monoclinic barium actinium plutonium oxide (Ba2AcPuO6) (P21/c) / ML-HSE / predicted bandgap energy 3.32 eV
monoclinic LiUO2(InO3) (P21/c), at 300 kelvin / ML-r²SCAN / phonon thermal conductivity of the isotopically pure crystal 3.6 W/(m K)
amorphous lutetium aluminum oxide (Lu0.66Al0.34O1.5) / ML-r2SCAN+rVV10 (remark: a learned potential made the glass) / ΔE_f -3.57 eV per atom
stack with a mixed oxide of lanthanum (50%) and titanium (50%) between amorphous SiO2 and amorphous HfO2 / ML-r²SCAN (remark: a learned potential made the glass; this method failed a lab check; the HfO2 is largely crystalline) / threshold voltage shift -0.355 V
triclinic Ba6Ca3La2Zn4Ag5 (P1) / ML-r²SCAN / Drude plasma energy ħΩ_p 1.72 eV
tetragonal NbO2Br (P4/n) / ML-r²SCAN / ΔH_f -2.35 eV per atom
tetragonal intermetallic FeCuIr (I4mm) / ML-HSE / predicted bandgap energy 0.00 eV
tetragonal CdGeAs2(110) on top of cubic HfO2(110) / ML-r2SCAN+rVV10 with HSE06 band edges / VBO (film relative to the substrate) 3.26 eV
Hf3ZnN (P-421m), neutral Zn vacancy, Zn-rich / ML-r²SCAN / energy of formation 2.62 eV
ZnB4As4S (R3m) / ML-r²SCAN / static dielectric constant ε_0 9.8
orthorhombic ZrSi2(021)/rhombohedral KNdTe2(10-14) / ML-r2SCAN+rVV10 with HSE06 band edges (remark: this method failed a lab check; 4f levels left out) / Φ_Bn 0.70 eV
rhombohedral CdInAsS (R3m), In-on-Cd antisite / ML-HSE (remark: further charges may be stable) / E(1+/0) - E_VBM 0.89 eV
amorphous Si97La3 oxynitride with 6% N / an ML model of a learned potential / mass density 2.39 g/cc
tetragonal cesium silver tungsten sulfide (CsAgWS4) (P4/n) / ML-r2SCAN+rVV10 / elastic shear modulus 9.0 GPa
a-HfO2 with an Ir3Rh metal gate, with 4.5 O/nm² at the interface / ML-r²SCAN (remark: a learned potential made the glass; this method failed a lab check) / Φ_m,eff 5.52 eV
tetragonal zinc beryllium telluride (Zn3BeTe4) (I-42m) / ML-r2SCANh (remark: without LO-TO splitting) / highest-frequency Γ mode without LO–TO splitting 430 cm-1
SrPdAcAu3 (P-3) / ML-r²SCAN / predicted bandgap energy 0.00 eV
KZn4P3 (P4/mmm), (201) surface / ML-r2SCAN+rVV10 / E_vac − E_VBM 3.77 eV
triclinic Y23Fe8SbO48(011) surface (P1), from the bulk band edges / ML-HSE / E_vac − E_VBM 5.29 eV
triclinic copper ruthenium oxide (Cu5RuO4) (P-1) / ML-r²SCAN / predicted bandgap energy 0.00 eV
monoclinic barium calcium tin telluride (Ba2Ca4Sn3Te12) (Cm) / ML-r2SCAN and r2SCAN+rVV10 / static dielectric constant ε_0 15.5
orthorhombic zinc tantalum nitride (Zn2TaN3) (Cmc21), substitutional Ti on the Ta site / ML-DD-RSH-CAM (remark: further charges may be stable) / E(0/1-) - E_VBM 0.79 eV
a-Hf0.6Sc0.4O1.8/4H-SiC interface / ML-r2SCAN with hybrid band edges (remark: a learned potential made the glass; this method failed a lab check) / CBO (insulator relative to the semiconductor) 0.77 eV
orthorhombic Ag2SiTeSe2 (Cmc21), Se-site vacancy, at the defect's most favorable μ limit / ML-r2SCAN+rVV10 with HSE06 band edges (remark: further charges may be stable) / E_form (E_F at midgap) 1.09 eV
cubic AgCl(110) on top of cubic HoN(100) / ML-r2SCAN+rVV10 with HSE06 band edges (remark: 4f levels left out) / VBO (film relative to the substrate) -1.17 eV
monolayer MoTe2 on Sc(0001) / ML-r2SCAN+rVV10 / rigid work of separation 1.64 J/m2
orthorhombic AlAsC2 (Cmc21) / ML-r²SCAN / predicted bandgap energy 1.79 eV
orthorhombic intermetallic HoCoAl2 (Cmcm) / ML-r²SCAN / bulk modulus B 96 GPa
NbPd3 on InAlP2(001) / ML-r2SCAN with HSE06 band edges (remark: this method failed a lab check) / Φ_Bn 1.09 eV
a-SiAlHfOx (Si:Al:Hf = 39:36:25) / ML-r²SCAN (remark: a learned potential made the glass) / ε(0) 8.1
ScAu/N-terminated diamond(110) / ML-r²SCAN / specific interfacial energy 4.07 J/m2
orthorhombic intermetallic Y4ZnGa3(010) surface (Imm2) / ML-r²SCAN / *H2O adsorption energy ΔE from r2SCAN -0.90 eV